The numbers that follow are not calculations or measurements: all are machine-learned estimates of what the specified method would give. Some random noise has been added.

The ML-predicted DFT-HSE06 data give the association energy (neutral pair from neutral constituents, energy released on pairing) for Cl on C's site next to Sb on Si's site in 3C-SiC (F-43m) as 0.8 eV.
The value we adopt for the ML-predicted DFT-HSE06 pairing energy (neutral pair from neutral constituents, energy released on pairing) of the Ca<sub>Ge</sub>–F<sub>O</sub> complex in α-quartz germania is about 5.3 eV.
This section concerns a complex of Nb at an interstitial site and Li at an interstitial site in cuprite (Cu<sub>2</sub>O), whose binding energy E<sub>b</sub> for neutral pair from neutral constituents (positive = bound) in ML-predicted DFT-HSE06 is 2.0 eV.
In the case of Zn on Al's site next to interstitial Cl in rhombohedral LaAlO3 (R-3c), the binding energy E$_{b}$ for neutral defects (positive = bound) from ML-predicted DFT-HSE06 is 0.46 eV.
The ML-predicted DFT-HSE06 pair binding energy for neutral pair from neutral constituents (positive if bound) for a nearest-neighbor Bi_{Zn}–Li_{i} pair in zinc-blende ZnS (F-43m, #216) is 0.5 eV.
The predicted E_b (neutral pair from neutral constituents, positive means attraction) for As on O's site next to interstitial Nb in Si2N2O (Cmc21), using ML-predicted DFT-HSE06, is 4.48 eV.
Within ML-predicted DFT-HSE06, the binding energy E$_b$ (neutral defects, positive if bound) for the B–Sr complex (B$_\text{Ga}$–Sr$_\text{Ga}$) in zinc blende AsGa (F$\bar{4}$3m) comes to 0.9 eV.
According to ML-predicted DFT-HSE06, the binding energy (positive if they attract) (between neutral defects) for a C–B defect pair (C_{As}–B_{i}) in zinc-blende boron monoarsenide equals about 3.9 eV.
The predicted E_bind (neutral pair from neutral constituents, energy cost of separating the pair) for a defect pair of a sulfur interstitial and a titanium interstitial in wurtzite GaN, using ML-predicted DFT-HSE06, is 2.7 eV.
We report the ML-predicted DFT-HSE06 binding energy (positive if they attract) (between neutral defects) for a pair made of Sn incorporated on the La sublattice and Sc incorporated on the La sublattice in hexagonal lanthanum oxide (P-3m1) as 0.7 eV.
Within the ML-predicted DFT-HSE06 approximation, the binding energy (positive if they attract) (between neutral defects) for a vacant oxygen site adjacent to tantalum at the tin position in cassiterite (stannic oxide) takes the value about -0.30 eV.
System: interstitial Fe next to interstitial vanadium in h-BN (P63/mmc); functional: ML-predicted DFT-HSE06; binding energy (positive if they attract) (between neutral defects): 1.86 eV.
Property: complex binding energy (neutral pair from neutral constituents, isolated defects minus complex); system: a Li_i-N_i pair in fluorite CaF2; ML-predicted DFT-HSE06 value: 5.1 eV.
Going by ML-predicted DFT-HSE06, the complex binding energy (isolated defects minus complex) for neutral defects for Cl on Te's site next to interstitial O in zinc-blende CdTe (F-43m) should be about 1.3 eV.
For N on the As site next to Bi on the B site (N$_\text{As}$–Bi$_\text{B}$) in cubic BAs, the complex binding energy (neutral pair from neutral constituents, > 0 is attractive) at the ML-predicted DFT-HSE06 level of theory is 2.6 eV.
For the pair stabilization energy (energy saved by combining two neutral defects into a neutral complex) of the Zr adatom and an extra vanadium atom on the monolayer in adjacent positions in the WS2 monolayer lattice, ML-predicted DFT-HSE06 yields 2.3 eV.
